Machine-learning estimates, not calculations

Within surrogate r2SCAN+rVV10, Fm-3m ErSb(100) on Pa-3 PtAs2(100) (remark: this method failed a lab check: work of separation) is found to have a work of separation (WoS) of 1.4 J m⁻².
Within surrogate r2SCAN+rVV10, the PrCd (100)/Hf₅Al₃N (101̄0) interface is found to have a work of separation (WoS) of 2.47 J m⁻².
Within surrogate r2SCAN+rVV10, the Pd (110)/PrScO₃ (100) interface (remark: this method failed a lab check: work of separation) is found to have a work of separation (WoS) of 1.95 J m⁻².
Within surrogate r2SCAN+rVV10, the ThIr₅ (112̄1)/Ti₂InN (0001) interface is found to have a work of separation (WoS) of 5.5 J m⁻².
Pm-3m LiTl(110) on Fm-3m Ar(111) was studied in surrogate r2SCAN+rVV10 (remark: this method failed a lab check: work of separation), where its work of separation (WoS) equals 0.13 J m⁻².
Pm-3m PrB6(111) on P63/mmc Na3As(0001) was studied in surrogate r2SCAN+rVV10 (remark: this method failed a lab check: work of separation), where its work of separation (WoS) equals 0.54 J m⁻².
Within surrogate r2SCAN+rVV10, the TaSe₃ (102̄)/HoN (100) interface (remark: this method failed a lab check: work of separation) is found to have a work of separation (WoS) of 0.68 J m⁻².
P4/mmm TiAl(110) on Fm-3m Au(111) was studied in surrogate r2SCAN+rVV10, where its work of separation (WoS) equals 3.16 J m⁻².
Within surrogate r2SCAN+rVV10, the FePt (101)/ZnGeN₂ (010) interface (remark: this method failed a lab check: work of separation) is found to have a work of separation (WoS) of 1.92 J m⁻².
Within surrogate r2SCAN+rVV10, F-43m ZnS(111)B on Pnma LaAsTe(001) is found to have a work of separation (WoS) of 1.17 J m⁻².
Pm-3n V3Si(110) on P4/nmm LaCuOSe(102) was studied in surrogate r2SCAN+rVV10 (remark: this method failed a lab check: work of separation), where its work of separation (WoS) equals 2.62 J m⁻².
Within surrogate r2SCAN+rVV10, the V₂B₃ (111)/ZrSi (001) interface is found to have a work of separation (WoS) of 2.93 J m⁻².
Within surrogate r2SCAN+rVV10, the Sc₂C (011̄1)/Ru₄Si₃ (001) interface is found to have a work of separation (WoS) of 3.41 J m⁻².
Within surrogate r2SCAN+rVV10, I4/mmm Mn2Au(001) on Fm-3m Co2FeSi(110) is found to have a work of separation (WoS) of 3.68 J m⁻².
Pm-3m PrCd(111) on P63/mmc Ti2AlN(0001) was studied in surrogate r2SCAN+rVV10, where its work of separation (WoS) equals 2.71 J m⁻².
Within surrogate r2SCAN+rVV10, the hexagonal Co (0001)/InS (010) interface (remark: this method failed a lab check: work of separation) is found to have a work of separation (WoS) of 2.51 J m⁻².
Within surrogate r2SCAN+rVV10, the TaO₂ (100)/InAs (111)A interface (remark: this method failed a lab check: work of separation) is found to have a work of separation (WoS) of 1.19 J m⁻².
F-43m GaP(100) on Pnma Ba3GeO(010) was studied in surrogate r2SCAN+rVV10, where its work of separation (WoS) equals 1.36 J m⁻².
the TaB₂ (101̄2)/BaSiF₆ (112̄0) interface was studied in surrogate r2SCAN+rVV10 (remark: this method failed a lab check: work of separation), where its work of separation (WoS) equals 0.92 J m⁻².
Within surrogate r2SCAN+rVV10, the YGe₃ (010)/Nb₃Te (100) interface is found to have a work of separation (WoS) of 3.27 J m⁻².
Within surrogate r2SCAN+rVV10, the Nb₃Se₄ (112̄0)/Lu (0001) interface is found to have a work of separation (WoS) of 2.4 J m⁻².
Within surrogate r2SCAN+rVV10, the MgCu₂ (111)/CuBS₂ (103) interface (remark: this method failed a lab check: work of separation) is found to have a work of separation (WoS) of 1.49 J m⁻².
Within surrogate r2SCAN+rVV10, the GaP (111)B/hexagonal ZnS (0001)B interface is found to have a work of separation (WoS) of 0.49 J m⁻².
Within surrogate r2SCAN+rVV10, the TaO₂ (100)/SmRh (110) interface is found to have a work of separation (WoS) of 1.91 J m⁻².